| formula | space group | functional | stiffness matrix element C11 [GPa] |
|---|---|---|---|
| Zr₃C₂N | Immm, No. 71 | ML-r2SCAN | 487 |
| Mg4Pt2InSi | P-6m2 | ML-r2SCAN | 203 |
| CaY₂GeS₄ | P2/m, No. 10 | ML-r2SCAN | 120 |
| RhNi₂Al₃ | P4/mmm, No. 123 | ML-r2SCAN | 269 |
| La₃Zr₃Fe₂Pd₄Pt₅₈ | P4/mmm, No. 123 | ML-r2SCAN | 306 |
| Ba₃Sn₂As₄ | P2₁/c, No. 14 | ML-r2SCAN+rVV10 | 68 |
| Y₃AgPd₂ | P4/mmm, No. 123 | ML-r2SCAN | 129 |
| Ac3Ni4P4O2 | I4/mmm | ML-r2SCAN | 193 |
| Zr₄Ta₃Rh₁₆ | P4/mmm, No. 123 | ML-r2SCAN | 383 |
| FeIr₅P | Cm, No. 8 | ML-r2SCAN | 473 |
| Ba₃WRuO₇ | P3, No. 143 | ML-r2SCAN | 193 |
| Mo₆NbPd₅ | C2, No. 5 | ML-r2SCAN | 378 |
| Al₃MnRh₄ | Pmmm, No. 47 | ML-r2SCAN | 342 |
| Hf₆Mn₅Ga₄Si₁₅ | P6₃/mmc, No. 194 | ML-r2SCAN | 320 |
| TiNb₂Bi | Cmcm, No. 63 | ML-r2SCAN | 167 |
| SrV2Te2O10 | P-1 | ML-r2SCAN+U | 89 |
| Nb₂TcSe₆ | C2/m, No. 12 | ML-r2SCAN+rVV10 | 42 |
| La₆ZnSe₈ | Fm-3m, No. 225 | ML-r2SCAN+rVV10 | 138 |
| Ba2Cu2CoO2S2 | I4/mmm | ML-r2SCAN | 152 |
| YHf₁₅Ge₁₆ | Cm, No. 8 | ML-r2SCAN | 225 |
| K₂MnNa₄S₄ | P2₁/c, No. 14 | ML-r2SCAN | 50 |
| La₄GeAs₂Se | I-4m2, No. 119 | ML-r2SCAN+rVV10 | 148 |
| BaCaAs₂ | P-62m, No. 189 | ML-r2SCAN+rVV10 | 74 |
| LaSr₆Ir | C2/c, No. 15 | ML-r2SCAN | 29 |